At the ML-r2SCAN on a learned potential's paths level, Co migration by the interstitial mechanism in Ni2Co3 (P-3m1) (path: the easiest) shows an E$_m$ of 0.4 eV.
At the ML-r2SCAN+U on a learned potential's paths level, interstitial oxygen ($\mathrm{O_{i}}$) diffusion in Y$_2$ZnNiO$_6$ (R-3, no. 148) (path: the easiest) shows an E$_m$ of 1.0 eV.
According to ML-r2SCAN on a learned potential's paths, oxygen vacancy ($\mathrm{V_{O}}$) diffusion in Ra$_2$Ir$_3$O$_9$ (I23, no. 197) (path: the easiest) has an E$_m$ of 1.3 eV.
At the ML-r2SCAN+rVV10 on a learned potential's paths level, thallium vacancy ($\mathrm{V_{Tl}}$) diffusion in Tl$_3$TaSe$_4$ (I-43m, no. 217) (ion charge: 1, path: the easiest) shows an E$_m$ of 0.2 eV.
According to ML-HSE06 on a learned potential's paths, Pr migration by the interstitial mechanism in KPr(SO4)2 (P-1) (charge: 2, path: the easiest) has an E$_m$ of 1.8 eV.
According to ML-r2SCAN on a learned potential's paths, mercury vacancy ($\mathrm{V_{Hg}}$) diffusion in Ti$_6$CrHgC$_2$N$_{10}$ (Pna2$_1$, no. 33) (path: the easiest) has an E$_m$ of 1.2 eV.
According to ML-r2SCAN on a learned potential's paths, carbon vacancy ($\mathrm{V_{C}}$) diffusion in Ti$_2$InC (P6$_3$/mmc, no. 194) (path: the easiest) has an E$_m$ of 3.7 eV.
According to ML-r2SCAN+rVV10 on a learned potential's paths, Ba migration by the vacancy mechanism in Ba3Sr3As2P4 (P-62m) (charge: 2, path: the easiest) has an E$_m$ of 1.1 eV.
At the ML-r2SCAN on a learned potential's paths level, interstitial copper ($\mathrm{Cu_{i}}$) diffusion in Cu$_2$Ta (Pn-3m, no. 224) (ion charge: 1, path: the easiest) shows an E$_m$ of 0.1 eV.
According to ML-HSE06 on a learned potential's paths, interstitial magnesium ($\mathrm{Mg_{i}}$) diffusion in MgBeZnS$_3$ (Cc, no. 9) (ion charge: 2, path: the easiest) has an E$_m$ of 0.7 eV.
At the ML-r2SCAN+rVV10 on a learned potential's paths level, interstitial aluminum ($\mathrm{Al_{i}}$) diffusion in CuMgBeAlS$_4$ (P2$_1$, no. 4) (ion charge: 3, path: the easiest) shows an E$_m$ of 0.9 eV.
According to ML-r2SCAN on a learned potential's paths, calcium vacancy ($\mathrm{V_{Ca}}$) diffusion in SrCa$_2$O$_3$ (P-3m1, no. 164) (ion charge: 3, path: the easiest) has an E$_m$ of 1.9 eV.
According to ML-r2SCAN+rVV10 on a learned potential's paths, tellurium vacancy ($\mathrm{V_{Te}}$) diffusion in InSbTe$_3$ (Pnma, no. 62) (ion charge: -2, path: the easiest) has an E$_m$ of 0.8 eV.
According to ML-r2SCAN on a learned potential's paths, nickel vacancy ($\mathrm{V_{Ni}}$) diffusion in Cu$_2$NiO$_3$ (Pmmn, no. 59) (ion charge: 2, path: the easiest) has an E$_m$ of 1.5 eV.
At the ML-r2SCAN on a learned potential's paths level, oxygen vacancy ($\mathrm{V_{O}}$) diffusion in TeSeO$_6$ (R-3, no. 148) (ion charge: -2, path: the easiest) shows an E$_m$ of 1.4 eV.
At the ML-HSE06 on a learned potential's paths level, tellurium vacancy ($\mathrm{V_{Te}}$) diffusion in SnSb$_4$Te$_7$ (P-3m1, no. 164) (ion charge: -2, path: the easiest) shows an E$_m$ of 1.0 eV.
According to ML-r2SCAN on a learned potential's paths, Ge_i diffusion in PtRuMg4Ge2 (No. 187) (path: the easiest) has an E$_m$ of 0.7 eV.
According to ML-r2SCAN on a learned potential's paths, interstitial arsenic ($\mathrm{As_{i}}$) diffusion in VAs (I4$_1$md, no. 109) (path: the easiest) has an E$_m$ of 0.5 eV.
According to ML-r2SCAN on a learned potential's paths, interstitial boron ($\mathrm{B_{i}}$) diffusion in Y$_2$AlB$_2$ (Immm, no. 71) (path: the easiest) has an E$_m$ of 0.9 eV.
According to ML-r2SCAN on a learned potential's paths, interstitial zinc ($\mathrm{Zn_{i}}$) diffusion in Zn$_3$CdTe$_4$ (I-42m, no. 121) (ion charge: 2, path: the easiest) has an E$_m$ of 0.6 eV.
According to ML-r2SCAN on a learned potential's paths, barium vacancy ($\mathrm{V_{Ba}}$) diffusion in BaPd$_4$Ge$_{12}$ (Im-3, no. 204) (path: the easiest) has an E$_m$ of 3.7 eV.
At the ML-HSE06 on a learned potential's paths level, Ni migration by the interstitial mechanism in Ni2InAlO5 (Pmma) (charge: 2, path: the easiest) shows an E$_m$ of 0.8 eV.
At the ML-r2SCAN on a learned potential's paths level, Ge migration by the vacancy mechanism in ThNiGe3 (R3) (path: the easiest) shows an E$_m$ of 0.5 eV.
At the ML-HSE06 on a learned potential's paths level, interstitial antimony ($\mathrm{Sb_{i}}$) diffusion in Tl$_2$ZnSb$_2$Se$_2$S$_3$ (P2$_1$3, no. 198) (ion charge: 3, path: the easiest) shows an E$_m$ of 0.4 eV.